Formula & Space group & Method & Product of resistivity and electron mean free path along the most favourable axis [×10⁻¹⁶ Ω m²] \\
\hline
Ga2VZr16Sb8 & #63 & ML-r2SCAN & 18.8 \\
InNi14Se & #123 & ML-r2SCAN & 12.1 \\
Ga6Sc5Y & #187 & ML-r2SCAN & 17.8 \\
Si24Bi2As & #148 & ML-r2SCAN & 42.9 \\
Rh8Co15Mn3YCa3 & #156 & ML-r2SCAN & 17.4 \\
CuTi2Si2 & #127 & ML-r2SCAN & 17.1 \\
In3Ni2Ca & #63 & ML-r2SCAN & 14.8 \\
Ca15In3Sn2Rh5 & Pmn21 & ML-r2SCAN & 33.1 \\
ScMg2Al & Cmcm & ML-r2SCAN & 15.6 \\
Ti3PdBa & #63 & ML-r2SCAN & 19.3 \\
La4GaGe4Pt & #164 & ML-r2SCAN & 29.2 \\
PdNi3Ge4 & #6 & ML-r2SCAN & 12.4 \\